Estimated by a model fitted to DFT

monoclinic Co2Al9(001) on a PbFCl-type NdSF(001) substrate was studied in ML-predicted r2SCAN+rVV10 (remark: this method failed a lab check: work of separation), where its work of separation equals 1.3 J/m2.

R-3m Th3N4(0001) on P-3m1 AgScSe2(0001) was studied in ML-predicted r2SCAN+rVV10, where its work of separation equals 1.17 J/m2.

Within ML-predicted r2SCAN+rVV10, Fd-3m HfW2(100) on Fm-3m CaS(100) (remark: this method failed a lab check: work of separation) is found to have a work of separation of 1.37 J/m2.

Within ML-predicted r2SCAN+rVV10, B3 BeTe(111)B on a rhombohedral Ba2NF(0001) substrate is found to have a work of separation of 1.02 J/m2.

rhombohedral NaTmS2(10-14) on a cubic SrTiO3(110) substrate was studied in ML-predicted r2SCAN+rVV10, where its work of separation equals 0.86 J/m2.

Within ML-predicted r2SCAN+rVV10, TiN(001) on GaN(11−20) (wurtzite structure) (remark: this method failed its lab check) is found to have a work of separation of 1.19 J/m2.

rhombohedral KSmS2(10-14) on a cubic BaZrO3(100) substrate was studied in ML-predicted r2SCAN+rVV10, where its work of separation equals 1.34 J/m2.

NaCl-type InTe(110) on a rhombohedral SrCeN2(10-14) substrate was studied in ML-predicted r2SCAN+rVV10 (remark: this method failed a lab check: work of separation), where its work of separation equals 0.88 J/m2.